{"compound": "Pb1 Po1 S3", "space_group": "No. 161", "method": "ML-r2SCAN+rVV10", "bulk modulus [GPa]": 37.8}
{"compound": "C1 Cu1 In4 Se3 V7", "space_group": "No. 164", "method": "ML-r2SCAN", "bulk modulus [GPa]": 82}